Neural-network predictions:

MgAl4As3PO in R3m by ML-r²SCAN -> maximum IR mode intensity 1858 km/mol
La4SbNi2 in C2/m by ML-r²SCAN -> v_l 3.2 km s⁻¹